1. junction between Ga<sub>0.6875</sub>In<sub>0.3125</sub>Sb and In<sub>0.4375</sub>Al<sub>0.5625</sub>As<sub>0.5</sub>Sb<sub>0.5</sub> (substrate: GaSb(001)): ML-HSE06+SOC (remark: this method failed a lab check) electron barrier from In<sub>0.3125</sub>Ga<sub>0.6875</sub>Sb into In<sub>0.4375</sub>Al<sub>0.5625</sub>As<sub>0.5</sub>Sb<sub>0.5</sub> 0.15 eV
2. MgTi3Al4 [I4/mmm], (110) surface: ML-r²SCAN+rVV10 work function Φ 4.02 eV
3. Mg2Sn3TeS5 [Fdd2]: ML-r²SCAN+rVV10, without spin-orbit coupling, over all directions conduction-band effective mass 0.40 mₑ
4. tetragonal La<sub>5</sub>GeSi<sub>2</sub>(100) surface [I4/mcm]: ML-DFT (PBEsol) work function Φ 2.69 eV
5. triclinic Y<sub>4</sub>Mn<sub>5</sub>ZrO<sub>15</sub> [P1]: ML-r²SCAN+U bulk modulus B 172 GPa
6. rhombohedral Ta<sub>3</sub>Tl<sub>3</sub>Si<sub>2</sub>Sn<sub>8</sub>Se<sub>21</sub> [R3]: ML-r²SCAN+rVV10 enthalpy of formation -0.55 eV atom⁻¹
7. tetragonal La<sub>2</sub>Ag<sub>2</sub>O<sub>2</sub>TeSe [P4mm]: ML-hybrid DFT (HSE06) estimated bandgap 2.02 eV
8. orthorhombic Be<sub>5</sub>Sb<sub>2</sub>Te<sub>4</sub>(110) surface [Pnma]: ML-r²SCAN+rVV10 γ<sub>surf</sub> 0.61 J/m2
9. monoclinic ordered Mg<sub>0.25</sub>Zn<sub>0.75</sub>O [Cm], point defect Cl<sub>O</sub>: ML-r²SCAN with HSE06 band edges (remark: further charges may be stable) trap level E<sub>t</sub> − E<sub>v</sub> (+1/0) 3.03 eV
10. monoclinic Pr<sub>8</sub>Sc<sub>4</sub>Zn<sub>9</sub> [P2], point defect V<sub>Zn</sub><sup>0</sup>, in the zinc-rich limit: ML-DFT (r2SCAN) formation enthalpy 1.10 eV
11. monoclinic BeCd<sub>2</sub>C<sub>3</sub>N<sub>6</sub> [Pm]: ML-r²SCAN+rVV10 (remark: without LO-TO splitting) top zone-centre optical mode 2155 cm⁻¹
12. hexagonal TmH<sub>3</sub> [P6<sub>3</sub>/mmc]: ML-DFT (r2SCAN) bulk modulus B 95 GPa
13. monoclinic Y<sub>6</sub>ZnS<sub>5</sub> [C2/m]: ML-DFT (r2SCAN) bulk modulus B 87 GPa
14. RhPb in contact with 4H-SiC(000-1): ML-DFT (r2SCAN) interface energy E<sub>int</sub> 0.81 J/m2
15. Ru(0001) coating on TiSi-terminated Ti<sub>5</sub>Si<sub>3</sub>(10−11) (Mn5Si3 type): ML-r²SCAN+rVV10 (remark: this method failed a lab check) work of interfacial separation per unit area 4.56 J/m2
16. trigonal KPbYCl<sub>6</sub>(0001) surface [P-31c]: ML-r²SCAN+rVV10 VBM depth below vacuum 6.88 eV
17. RhSnS [P21/c], Cl on S's site, in the growth that favours it most: ML-r²SCAN with HSE06 band edges (remark: further charges may be stable) ΔH<sub>f</sub> (E<sub>F</sub> = E<sub>VBM</sub> + E<sub>g</sub>/2) 1.17 eV
18. NaCaAs [Imm2], (100) surface: ML-r²SCAN+rVV10 VBM depth below vacuum 3.03 eV
19. non-crystalline 60.6SiO<sub>2</sub>–29Y<sub>2</sub>O<sub>3</sub>–10.3SrO (mol%): an ML model of a learned potential mass density ρ<sub>m</sub> 3.89 g/cm³
20. Zn(0001) coating on BaWO<sub>4</sub>(001) (scheelite type): ML-r²SCAN+rVV10 (remark: this method failed a lab check) work of interfacial separation per unit area 0.40 J/m2
21. Pd3Sb on amorphous HfO2: ML-DFT (r2SCAN) (remark: a learned potential made the glass; this method failed a lab check) effective work function of the metal on the dielectric 4.64 eV
22. LaPb<sub>3</sub>(100)/RbAu(100): ML-r²SCAN+rVV10 with HSE06 band edges (remark: this method failed a lab check) Schottky barrier height for electrons -0.13 eV
23. monoclinic SrFe<sub>3</sub>O(SO<sub>4</sub>)<sub>3</sub>(10-1) surface [P2<sub>1</sub>/m], from the bulk band edges: ML-hybrid DFT (HSE06) VBM depth below vacuum 6.12 eV
24. non-crystalline 66SiO<sub>2</sub>–34HfO<sub>2</sub> (mol%): ML-r²SCAN with HSE06's shift (remark: a learned potential made the glass; this method failed a lab check) estimated E<sub>Tauc</sub> 6.21 eV